# ML estimates (not calculations)

We ran ML-r²SCAN shifted to the HSE06 gap on Er1 Ga1 S2 [Pnma, orthorhombic] and found that its onset of direct absorption at 1 per μm is 2.29 eV.
We ran ML-r²SCAN shifted to the HSE06 gap + spin-orbit coupling on Al1 F6 Fr2 Na1 [R3m, rhombohedral] and found that its onset of direct absorption at 1 per μm is 8.32 eV.
We ran ML-r²SCAN shifted to the HSE06 gap on Ga2 S6 Sc1 Y1 [C2/c, monoclinic] and found that its onset of direct absorption at 1 per μm is 2.95 eV.
We ran ML-r²SCAN shifted to the HSE06 gap on Ag2 Bi3 F18 K6 Na1 [P2, monoclinic] and found that its onset of direct absorption at 1 per μm is 5.12 eV.
We ran ML-r²SCAN shifted to the HSE06 gap on Cs1 K1 O4 Ru1 [P2₁/m, monoclinic] and found that its onset of direct absorption at 1 per μm is 2.77 eV.
We ran ML-r²SCAN+rVV10 shifted to the HSE06 gap on C₆H₄N₃LiO₃S [P2₁/c, monoclinic] and found that its onset of direct absorption at 1 per μm is 4.72 eV.
When O6 Os1 Rb5 [Cmcm, orthorhombic] is calculated with ML-r²SCAN shifted to the HSE06 gap, the onset of direct absorption at 1 per μm is 1.40 eV.
When C₆H₁₂F₆O₈S₄Sr [C2/c, monoclinic] is calculated with ML-r²SCAN+rVV10 shifted to the HSE06 gap, the onset of direct absorption at 1 per μm is 7.02 eV.
We ran ML-r²SCAN+rVV10 shifted to the HSE06 gap on F1 H9 N4 O4 Si13 [P-1, triclinic] and found that its onset of direct absorption at 1 per μm is 3.34 eV.
We ran ML-r²SCAN+rVV10 shifted to the HSE06 gap on Mn1 O2 Sr1 [Pnma, orthorhombic] and found that its onset of direct absorption at 1 per μm is 3.36 eV.
When sulfuric acid [P2₁/c, monoclinic] is calculated with ML-r²SCAN+rVV10 shifted to the HSE06 gap, the onset of direct absorption at 1 per μm is 9.39 eV.
We ran ML-r²SCAN shifted to the HSE06 gap on O9 Pb2 Sc2 Si2 [Pbcn, orthorhombic] and found that its onset of direct absorption at 1 per μm is 4.77 eV.
We ran ML-r²SCAN+rVV10 shifted to the HSE06 gap on As2 K3 La1 Se8 [P2₁/c, monoclinic] and found that its onset of direct absorption at 1 per μm is 2.16 eV.
When Ag4 Ni1 O6 Te1 [P-1, triclinic] is calculated with ML-r²SCAN+U shifted to the HSE06 gap, the onset of direct absorption at 1 per μm is 2.36 eV.
When Br5 Sb1 Tl2 [C2, monoclinic] is calculated with ML-r²SCAN+rVV10 shifted to the HSE06 gap, the onset of direct absorption at 1 per μm is 2.40 eV.
We ran ML-r²SCAN shifted to the HSE06 gap on Al1 Be1 Ga1 Te4 [I-4, tetragonal] and found that its onset of direct absorption at 1 per μm is 2.44 eV.
When C10H8LiClN2 [C2/c] is calculated with ML-r²SCAN+rVV10 shifted to the HSE06 gap, the onset of direct absorption at 1 per μm is 4.00 eV.
We ran ML-r²SCAN+U shifted to the HSE06 gap on Co2 F8 Ni1 Sr1 [P-31c, trigonal] and found that its onset of direct absorption at 1 per μm is 5.66 eV.
We ran ML-r²SCAN+U+rVV10 shifted to the HSE06 gap on Cl6 Er1 Fr2 Na1 [Fm-3m, cubic] and found that its onset of direct absorption at 1 per μm is 6.75 eV.
When As1 Nb2 S10 [P2₁2₁2, orthorhombic] is calculated with ML-r²SCAN+rVV10 shifted to the HSE06 gap, the onset of direct absorption at 1 per μm is 2.20 eV.
We ran ML-r²SCAN+rVV10 shifted to the HSE06 gap on I4 Tl1 Y1 [C2/m, monoclinic] and found that its onset of direct absorption at 1 per μm is 3.24 eV.
When BaAs2O6 [P-31m] is calculated with ML-r²SCAN shifted to the HSE06 gap, the onset of direct absorption at 1 per μm is 6.01 eV.
When SnP4S11 [Cmce] is calculated with ML-r²SCAN shifted to the HSE06 gap, the onset of direct absorption at 1 per μm is 2.66 eV.
We ran ML-r²SCAN+rVV10 shifted to the HSE06 gap on Ag2MgZrTe4 [I-4] and found that its onset of direct absorption at 1 per μm is 2.22 eV.